Estimated by a model fitted to DFT

The copper-calcium pair (Cu_i–Ca_Mg) in rock-salt MgO was studied in ML-HSE06 (remark: shallow levels aren't counted), where its transition level above valence band (+3/+2) equals 0.34 eV. Zn on Sn's site next to interstitial Li in rutile SnO2 in P42/mnm was studied in ML-HSE06 (remark: shallow levels aren't counted), where its transition level above valence band (0/-1) equals 0.82 eV. The carbon-vacancy pair (C_i–Vac_Ga) in wurtzite GaN was studied in ML-HSE06 (remark: shallow levels aren't counted), where its transition level above valence band (+2/+1) equals 0.38 eV. Within surrogate HSE06, the nickel-hydrogen pair (Ni_i–H_i) in Si-I (remark: shallow levels aren't counted) is found to have a transition level above valence band (+1/-1) of 0.63 eV.